Task: estimate the ML-DFT-r2SCAN result for Sr2InF7 in P21/c.
Answer: electron m* (∥ c) 0.6 m_e